{"compound": "bilayer GeSeS", "method": "ML-r2SCAN+rVV10", "remark": "this method failed a lab check", "work of separation [J/m²]": 0.246}